# Output of a DFT surrogate for materials that may not exist (not calculations)

[ML-r²SCAN] melt-quenched amorphous TaTiGaOx (Ta:Ti:Ga = 50:45:5) (remark: a learned potential made the glass): ε(0) = 22.1
[ML-r2SCAN+rVV10] ZrPoO4 (No. 2): predicted band gap E_g = 3.15 eV
[ML-r²SCAN] BaAs2CoS5(102) (No. 140), from the bulk band edges: ionization energy = 5.24 eV
[ML-r²SCAN] PtRh2W (No. 40): enthalpy of formation = -0.28 eV/atom
[ML-r2SCAN+rVV10] amorphous Sr7Se93 (remark: a learned potential made the glass): Young's modulus of elasticity = 13.3 GPa
[ML-r²SCAN] Cu2PoGeS4 (I-42m), at 300 K: isotopically pure lattice thermal conductivity = 2.65 W/(m·K)
[an ML model of a dielectric-dependent hybrid+SOC] β-Al0.25In0.5Ga1.25O3/β-In0.75Sc1.25O3 heterojunction, coherently strained to (010)-oriented β-Al0.5Ga1.5O3 (remark: this method failed a lab check): VBO (β-Al0.25In0.5Ga1.25O3 relative to β-In0.75Sc1.25O3) = 0.03 eV
[ML-r²SCAN] germanium arsenide(110) (No. 15), from the bulk band edges: ionization energy = 4.95 eV
[ML-r²SCAN] Ac4O2S3F2 (No. 5) (remark: without LO-TO splitting): highest optical phonon frequency at Γ = 427 cm^-1
[ML-r2SCAN+U and HSE06] CoSeO4F (No. 15): high-frequency dielectric constant ε_∞ = 3.69
[ML-r2SCAN+rVV10] C12H8GdGe4O2 (No. 2): hole effective mass m_p* = 3.05 m_e
[ML-r²SCAN] V9C4Se8 (No. 166), Va(C)[0] defect, C-rich: formation enthalpy = 1.29 eV